Approximate values from a learned model for real and hypothetical materials (not calculations).

compound & space group & functional & F$_{vib}$ including zero-point energy at 100 K [meV atom⁻¹] \\
\hline
TiSi & Pnma & ML-r²SCAN & 54.2 \\
GaMo$_2$CaF$_8$ & No. 10 & ML-r²SCAN & 42.8 \\
Sn$_3$Sr$_9$N$_2$ & No. 176 & ML-r²SCAN & 16.1 \\
Bi2SnS4 & C2/m & ML-r²SCAN & 18.1 \\
Y$_3$BaSF$_9$ & No. 155 & ML-r²SCAN & 42.0 \\
Rb$_4$Be$_3$P$_3$O$_{12}$Cl & No. 218 & ML-r²SCAN & 84.2 \\
Sm$_2$NiSe$_2$O$_{14}$Th$_2$ & No. 2 & ML-r²SCAN & 65.1 \\
Zn$_2$Ba$_2$O$_2$TeS & No. 156 & ML-r²SCAN & 29.1 \\
CaBaSiO$_4$ & No. 62 & ML-r2SCAN+U & 68.7 \\
ordered HgTe$_{0.125}$Se$_{0.875}$ & No. 216 & ML-r²SCAN & 3.3 \\
Hg$_5$Ni$_2$Sc$_4$ & No. 10 & ML-r²SCAN & 14.9 \\
In$_7$GeIrTe$_8$ & No. 216 & ML-r²SCAN & 11.1 \\
BaCoSe$_2$O$_6$ & No. 15 & ML-r²SCAN & 57.0 \\
In$_2$Hg$_3$Te$_6$ & No. 146 & ML-r2SCAN+rVV10 & 3.8 \\
SnK$_2$F$_5$ & No. 62 & ML-r2SCAN+U & 33.5 \\
Re$_2$C & No. 2 & ML-r2SCAN+rVV10 & 58.0 \\